Surrogate-model predictions

ZrO2, interstitially diffusing Cd, q = +2, tetragonal by ML-estimated HSE06 -> migration barrier 1.85 eV
fluorite CaF2, S_i [+2] by ML-r2SCAN -> energy barrier for diffusion (excluding formation) 1.47 eV
zinc-blende GaP, interstitial Se atom [+2] by surrogate HSE06 -> kinetic barrier to long-range diffusion 1.46 eV
Y2O3, Au(i), q = +3, bixbyite by ML-r2SCAN -> migration barrier 1.34 eV
ZrSiO4 in I41/amd, vanadium migration by the interstitial mechanism, zircon-type, charge +5 by surrogate r2SCAN meta-GGA -> migration barrier 0.97 eV
Y3Al5O12, Mo_i in charge state +1, garnet by ML-HSE06 -> long-range migration barrier 1 eV
4H-SiC, Au on the C site paired with a C vacancy carrying total charge +1 by ML-HSE06 -> hopping barrier for long-range diffusion 4.21 eV
YOF, diffusing La interstitials [+3], rhombohedral by estimated r2SCAN -> activation energy for migration 2.47 eV
rhombohedral LaAlO3, In in interstitial configuration, q = +3 by ML-estimated r2SCAN -> migration energy 1.29 eV
zinc-blende CdTe, +1 state of the Ti interstitial by ML-r2SCAN -> migration energy 1.05 eV
germanium, diffusing P interstitials with charge +1 by ML-r2SCAN -> long-range migration barrier 0.53 eV
WS2, Hf_int in the +4 charge state, bulk 2H by ML-predicted HSE06 -> long-range migration barrier 1.49 eV
ZnTe in F-43m, Al migration by the interstitial mechanism, zinc-blende, charge +3 by ML-estimated HSE06 -> hopping barrier for long-range diffusion 1.17 eV
BAs in F-43m, Zr_B-V_B pair in the -2 charge state, zinc-blende by estimated HSE06 -> migration energy 3.96 eV
Pt in Fm-3m, O migration by the vacancy mechanism, fcc, on Pt's site, paired with a vacancy of Pt by ML-estimated r2SCAN -> long-range migration barrier 0.71 eV
rutile germania, vanadium interstitial migration, q = +1 by estimated r2SCAN -> migration barrier 1.14 eV
WSe2 in P63/mmc, migration of interstitial As, bulk 2H, charge +3 by surrogate r2SCAN -> migration barrier 1.45 eV
Ga2O3, O-site N with an adjacent O vacancy in the +3 charge state, β-phase by ML-predicted r2SCAN -> migration enthalpy 1.9 eV
TaN in P-6m2, Se_Ta + V_Ta complex, WC-type by ML-estimated r2SCAN -> migration barrier 3.7 eV
HfO2, mobile interstitial Fe, q = +2, monoclinic by ML-r2SCAN -> migration barrier 3.24 eV
TiO2 in I41/amd, Mo in interstitial configuration [+2], anatase by estimated r2SCAN -> diffusion barrier 1.55 eV
ZnSe, Cu_Zn-V_Zn pair in charge state -2, zinc-blende by ML-r2SCAN -> migration energy 1.35 eV
SiO2, mobile interstitial Cr, q = +1, α-quartz by surrogate r2SCAN -> diffusion barrier 0.35 eV
InGaAs2, +1 state of F_As–V_As pair, ordered zinc-blende by ML-HSE06 -> rate-limiting migration barrier 2.41 eV